Estimates for ideal, clean interfaces

an orthorhombic CaAg(111)/Mn5Si3-type Ti5Si3(10-10) stack was studied in ML-estimated r2SCAN+rVV10, where its work of separation equals 2 J m⁻².